Estimated by a model fitted to DFT

m-hafnium dioxide, lithium at an interstitial site complexed with a substitutional niobium impurity at the hafnium site (Li$_{i}$–Nb$_{Hf}$); ML-hybrid DFT (HSE06) (remark: shallow levels aren't counted); E$_{CBM}$ - E(2+/1+) 2.21 eV